The numbers that follow are not calculations or measurements: all are machine-learned estimates of what the specified method would give. Some random noise has been added.

If you need the segregation energy (minimum dopant energy over interface sites minus its energy within the semiconductor) for substitutional Sb on the Si site at the ReSi (relaxed from COD 4124670)/SiGe(001) interface (remark: an idealized interface), estimated DFT (r2SCAN) gives about -1.1 eV.
This section concerns Zn on the Si sublattice where NiGe (MnP type) meets Si(110) (remark: an idealized interface), whose segregation energy per dopant atom in estimated DFT (r2SCAN) is -1.7 eV.
In the case of the Pt_i defect at the boundary between Ge(001) and a film of Hf (remark: an idealized interface), the interfacial segregation energy (energy at the preferred interface site, taking the semiconductor interior as zero) from estimated DFT (r2SCAN) is about -3.1 eV.
At the estimated DFT (r2SCAN) level, the best-site segregation energy for the NiGa/Si(001) interface with a single F interstitial (remark: an idealized interface) is -1.7 eV.
The estimated DFT (r2SCAN) value of the segregation energy (energy change on moving the dopant from inside the semiconductor to its most stable interface site) for the Au_i defect at the interface of Si(001) with an overlayer of ErLaO$_{3}$ (remark: an idealized interface; a learned potential made the glass) is -1.6 eV.
For an interface between ZrGa and Si(110) containing substitutional Te (remark: an idealized interface), the segregation energy (minimum dopant energy over interface sites minus its energy within the semiconductor) expected from estimated DFT (r2SCAN) is -2.0 eV.
The interfacial segregation energy for a single Zn interstitial at the interface that Ge(001) forms with TiZrO$_{4}$ (remark: an idealized interface; a learned potential made the glass), according to estimated DFT (r2SCAN), is -2.3 eV.
Within the estimated DFT (r2SCAN) approximation, the segregation energy per atom (most stable interface position minus a position inside the semiconductor) for the LaRu$_{2}$ (relaxed from COD 1523459)/Ge(001) interface with the Cr interstitial (remark: an idealized interface) takes the value about -1.7 eV.
In the case of a substitutional Se atom at the Si(111) face beneath a layer of V$_{3}$Ge (relaxed from COD 1538974) (remark: an idealized interface), the interfacial dopant segregation energy from estimated DFT (r2SCAN) is -1.9 eV.
We report the estimated DFT (r2SCAN) segregation energy (negative when the best interface site is more stable than a site inside the semiconductor) for an interface between Al$_{2}$O$_{3}$ and Si(001) containing an extra H atom between lattice sites (remark: an idealized interface; a learned potential made the glass) as -0.77 eV.
Next is Se on the Ge sublattice where MoSi$_{2}$ meets Ge(111) (remark: an idealized interface), where estimated DFT (r2SCAN) puts the interfacial dopant segregation energy at about -2.0 eV.
[estimated DFT (r2SCAN)] The dopant segregation energy (best interface site relative to the semiconductor interior, negative if the interface is preferred) for Be at a site normally held by Si where ScGe meets Si(110) (remark: an idealized interface) is about -2.2 eV.
Using estimated DFT (r2SCAN), we find that the segregation energy (best interface site versus semiconductor bulk, negative values favour pile-up) for substitutional Sn sitting between the Al (fcc) film and the Si(110) surface (remark: an idealized interface) is -0.40 eV.
This section concerns a substitutional P atom at the interface that Ge(001) forms with ZrSi$_{2}$ (C49) (remark: an idealized interface), whose interface segregation energy (lowest-energy interface site minus semiconductor bulk site) in estimated DFT (r2SCAN) is -2.2 eV.
Note on one Zn atom in place of a host Si atom located at the Si(001)/Y$_{2}$O$_{3}$ boundary (remark: an idealized interface; a learned potential made the glass): energy of segregation (dopant at the optimal interface site minus dopant in the semiconductor) with estimated DFT (r2SCAN) is -0.2 eV.
For B on a host lattice site at the interface that Si(111) forms with Ti$_{3}$Pt$_{5}$ (relaxed from COD 1522192) (remark: an idealized interface), we find the estimated DFT (r2SCAN) energy of segregation (dopant at the optimal interface site minus dopant in the semiconductor) to be -0.6 eV.
If you need the bulk-to-interface segregation energy for Se on the Ge sublattice at an interface site in the YSb/Ge(001) stack (remark: an idealized interface), estimated DFT (r2SCAN) gives about -2.9 eV.
In the case of interstitial Al at the CoSi$_{2}$/Ge(111) interface (remark: an idealized interface), the segregation energy per atom (most stable interface position minus a position inside the semiconductor) from estimated DFT (r2SCAN) is -2.17 eV.
